Tl3MgCl5 (I4/mcm) / ML-r²SCAN+rVV10 / formation energy: -1.53 eV/atom
Ba2V2TiGe2O9(PO4) (P6_3/mmc) / ML-r²SCAN+U / formation energy: -2.72 eV/atom
BaSr4Lu2Bi4O18 (P2_1) / ML-r²SCAN / formation energy: -2.30 eV/atom
La3BiTe2 (Immm) / ML-r²SCAN+rVV10 / formation energy: -1.70 eV/atom